Estimates from a network trained on simulations (not calculations):

According to ML-r²SCAN+rVV10, cubic ZnGa2O4 (100) covered by tetragonal BiOBr (001) (remark: this method failed a lab check) has a work of separation (WoS) of 0.65 J/m².
According to ML-HSE, Sn2KBr5 [I4/mcm] has a predicted band gap of 3.06 eV.
At the ML-r²SCAN level, amorphous Fe53Co22B14C11 (remark: a learned potential made the glass) shows an energy of formation from the elements of 0.12 eV atom⁻¹.
At the ML-r²SCAN+rVV10 level, Zn (0001) on RhSi (110) (FeSi type) (remark: this method failed a lab check) shows an interfacial cleavage energy of 1.70 J/m².